However they are worded, all statements below give machine-learned estimates of the named method's results, not calculations or measurements. Some random noise has been added.

The ML-estimated HSE06 data give the binding energy E_b (neutral pair from neutral constituents, isolated defects minus complex) for the copper-silver pair (Cu_i–Ag_Si) in zinc-blende SiGe (an ordered alloy) as 1.7 eV.
In the ML-estimated HSE06 description of a Li interstitial adjacent to Cu substituting for Ca in cubic CaF2, the pair binding energy (positive if bound) for neutral defects is 7.0 eV.
ML-estimated r²SCAN relaxed interfacial work of separation for the W(110)/RhSi(001) boundary decorated with sulfur at 3.4 atoms per nm² (remark: not checked against measurements): about 1.5 J m⁻².
The entry for a single carbon atom replacing Si at the buried interface of a-Y2O3-covered Si(001) (remark: an idealized interface; a learned potential made the glass) records the ML-estimated r²SCAN interface segregation energy as -0.7 eV.
Modelling N on a lattice site neighboring O on a lattice site (NGe–OGe) in diamond-cubic Ge with ML-estimated HSE06, one finds that the pairing energy for neutral defects (energy cost of separating the pair) is about 1.6 eV.
The ML-estimated r²SCAN data give the relaxed work of separation (impurity left on the energetically preferred surface) for the interface between Pd(001) and CaO(001) containing an amount of aluminum equivalent to 1/4 ML (remark: not checked against measurements) as 1.47 J m⁻².
The ML-estimated HSE06 functional places the E_b (neutral defects, positive means attraction) for tantalum incorporated on the germanium sublattice paired with hydrogen incorporated on the germanium sublattice in zinc-blende Si0.5Ge0.5 (F-43m, #216, alloy with ordered site occupancy) at about 2.7 eV.
Here the interfacial segregation energy for antimony occupying one Si site at the Zr2Ag/Si(001) interface (remark: an idealized interface) is given by ML-estimated r²SCAN as -0.9 eV.
The short answer is that the ML-estimated HSE06 binding energy (neutral pair from neutral constituents, energy released on pairing) for B in an interstitial position next to Cl in an interstitial position (B$_{i}$–Cl$_{i}$) in Ge is about 0.9 eV.
Estimated work of separation for Na(110) on TaB(111) with sulfur at 2.5 atoms per nm² where the two meet (remark: this method has passed no lab check, and failed one on pairs that react) (ML-estimated r²SCAN+rVV10): 1.46 J m⁻².
The value we adopt for the ML-estimated HSE06 binding energy (positive if they attract) (between neutral defects) of a Mn_i-Cd_In pair in InP is 2.1 eV.
The ML-estimated HSE06 prediction for the trapping energy (energy released when the neutral cluster binds one more neutral interstitial) of a vacancy with one Si on neighbouring lattice sites in diamond-cubic Ge with hydrogen at an interstitial site attached is about 2.6 eV.
Here the segregation energy (negative when the best interface site is more stable than a site inside the semiconductor) for lithium at an interstitial site at an interface site in the Lu (hcp)/SiGe(001) stack (remark: an idealized interface) is given by ML-estimated r²SCAN as about -0.4 eV.
Based on ML-estimated r²SCAN, the segregation energy per atom (most stable interface position minus a position inside the semiconductor) for the nitrogen-on-Ge substitution sitting between the ZrSi2 film and the Ge(111) surface (remark: an idealized interface) is estimated at -4.03 eV.
Applied to the (P_Ge + Ba_Si) complex in zinc-blende SiGe (ordered alloy), ML-estimated HSE06 gives the pair binding energy (neutral pair from neutral constituents, positive if bound) as 1.89 eV.
Going by ML-estimated HSE06, the total vacancy-dopant binding energy for the In3PV cluster in α-germanium (remark: all defects neutral) should be 4.2 eV.
Q: What is the ML-estimated r²SCAN relaxed separation energy per unit area for Cu(111) on ZrO2-terminated BaZrO3(001) with 4.7 fluorine atoms per square nanometre between them (remark: not checked against measurements)? A: about 0.53 J m⁻².
If you need the dopant segregation energy for an interstitial carbon atom at the interface of Fe3Si on Si(111) (remark: an idealized interface), ML-estimated r²SCAN gives -2.4 eV.
